Rough figures, taken from calculations and perturbed at random.

The approximate DFT-HSE06 data give the association energy (positive = bound) for neutral defects for In_Ga-Te_As in gallium monoarsenide (GaAs) as about 0.8 eV.
As for Ga_Zr-La_Zr in m-zirconium(IV) oxide (remark: the host may rearrange around Ga_Zr–La_Zr(0)), the association energy (positive = bound) for neutral defects with approximate DFT-HSE06 comes out at 2.62 eV.
The table lists the approximate DFT-HSE06 association energy (positive = bound) for neutral defects for Ga_Ge-Sb_Ge in germanium (Ge) as 1.12 eV.
Note on F on O's site next to a vacancy of Si in Si2N2O (Cmc21) (remark: the host may rearrange around F_O–v_Si(0); the host may rearrange around F_O(0); v_Si can rearrange into a lower defect): association energy (positive = bound) for neutral defects with approximate DFT-HSE06 is about 5.17 eV.
For Vac_La-H_i in hexagonal lanthanum sesquioxide (remark: the host may rearrange around v_La–H_i(0); the host may rearrange around v_La(0)), the association energy (positive = bound) for neutral defects expected from approximate DFT-HSE06 is about 4.9 eV.
For reference, the approximate DFT-HSE06 association energy (positive = bound) for neutral defects for P_Si-P_Si in zinc-blende Si0.5Ge0.5 (F-43m, ordered alloy phase) (remark: P_Si–P_Si can rearrange into a lower defect; P_Si(+1) can rearrange into a lower defect) is about -0.13 eV.
If you need the association energy (positive = bound) for neutral defects for P_S-W_Mo in molybdenite (moly disulfide) (P63/mmc), approximate DFT-HSE06 gives 0.11 eV.
With exchange and correlation described by approximate DFT-HSE06, the association energy (positive = bound) for neutral defects for Vac_Ge-H_i in germanium (Ge) is 2.1 eV.
Evaluating the association energy (positive = bound) for neutral defects for N_i-O_i in 4H-carborundum (P63mc) (remark: N_i–O_i can rearrange into a lower defect; N_i can rearrange into a lower defect) with approximate DFT-HSE06 gives 0.5 eV.
Approximate DFT-HSE06 | La on Zr's site next to a vacancy of O in ZrSiO4 (I41/amd) | association energy (positive = bound) for neutral defects | 3.2 eV
Note that the approximate DFT-HSE06 association energy (positive = bound) for neutral defects for As_Si-Vac_Si in 4H-carborundum (remark: As_Si–v_Si(0) can rearrange into a lower defect; As_Si–v_Si can rearrange into a lower defect; v_Si can rearrange into a lower defect) is 2.5 eV.
